Crystal	Method	Remark	Predicted Tauc gap [eV]
amorphous N69Bi31 oxide	ML-r²SCAN with HSE06's shift	a learned potential made the glass; this method failed a lab check	4.02
amorphous Se93Y7 oxide	ML-r²SCAN with HSE06's shift	a learned potential made the glass; this method failed a lab check	4.35
Lu–Ga–Te glass (47 at.% Lu, 27 at.% Ga and 26 at.% Te)	ML-r²SCAN with HSE06's shift	a learned potential made the glass; this method failed a lab check	2.00
Nb0.56Ti0.27La0.17Ox glass	ML-r²SCAN with HSE06's shift	a learned potential made the glass; this method failed a lab check	4.22
Zr-Si-O-N glass (cation ratio Zr:Si = 57:43, N/(N+O) = 0.25)	ML-r²SCAN with HSE06's shift	a learned potential made the glass; this method failed a lab check	3.91
amorphous B25Ta12Bi63	ML-r²SCAN with HSE06's shift	a learned potential made the glass; this method failed a lab check	1.28
amorphous B62Al23Au15 oxide	ML-r²SCAN with HSE06's shift	a learned potential made the glass; this method failed a lab check	4.70
As–Te–Se–S glass (41 at.% As, 7 at.% Te, 44 at.% Se and 8 at.% S)	ML-r²SCAN with HSE06's shift	a learned potential made the glass; this method failed a lab check	1.40